Rough figures, taken from calculations and perturbed at random.

Approximate r2SCAN | an Al–vacancy defect pair (Al_{Si}–V_{C}) in 4H-CSi (P6_3mc) | Eb (Al_{Si}[−] + V_{C}[0] -> (Al_{Si}-V_{C})[−], positive = bound) | 0.48 eV
The approximate r2SCAN maximum saddle-point energy of jumps in which the solute moves for vacancy-mediated Hf diffusion on the Al sublattice in corundum Al2O3 (q = -2) is 2.78 eV.
The short answer is that the approximate HSE06 (+/0) defect level above the top of the valence band for a vacancy–H defect pair (V_{Al}–H_{i}) in 2H-AlN is about 1.58 eV.
For reference, the approximate r²SCAN+rVV10 work per unit area to separate the interface into two free surfaces for a WSe2(0001) [P6_3/mmc]/MgTe2O5(110) [Pbcn] stack is 0.62 J/m2.
